These calculated values have been blurred a little, so none is exact.

The approximate r2SCAN (VASP, relaxed) change in electron barrier height (ΔΦB,n) for the B-for-Si substitution in layer 4 of a-Ti₀.₅₀(Si,Ge)0.50/Si₀.₅Ge₀.₅ interface sample 2 (site 2, NN: 3 Ge + 1 Si) is 0.52 eV.
The approximate r2SCAN+rVV10 with HSE06 band edges prediction for the φBn of 1L WSSe (Se side down) on a ZrSiTe electrode (remark: this method failed a lab check: a barrier's change between two contacts, against spectra) is 2.04 eV.
Density functional theory with approximate HSE06 puts the trap depth Ec − Et (+2/+1) for Al on B's site next to B on N's site in h-BN (P63/mmc) at 4.9 eV.
Within the approximate r2SCAN approximation, the segregation energy from bulk In₀.₅Ga₀.₅As for a substitutional B impurity (Ga or In site) at the In₀.₅Ga₀.₅As/InP(001) interface (sheet concentration of 1.43×10¹⁴ atoms/cm²) takes the value about -0.2 eV.
Our approximate r2SCAN+rVV10 with HSE06 band edges estimate of the conduction band lineup (LiZnN measured from C) for a LiZnN(110) [F4̄3m]/C(110) [Fd3̄m] stack is -2.7 eV.
Based on approximate r2SCAN, the shift of the VBO and CBO (InAs − GaSb) for InAs on GaSb(001) with Cl incorporated interstitially at the interface (sheet concentration of 1.33×10¹⁴ atoms/cm²) is estimated at about 0.16 eV.
In the case of a substitutional In impurity at the Ga site paired with a vacant Ga site in wurtzite GaN (P6₃mc) (remark: In_Ga–v_Ga can rearrange into a lower defect), the trap level Et − Ev (−2/−3) from approximate HSE06 is about 1.99 eV.
As for Sn on In's site next to a vacancy of P in zinc-blende InP (F-43m), the binding energy Eb (positive if bound) for neutral pair from neutral constituents with approximate HSE06 comes out at 1.0 eV.
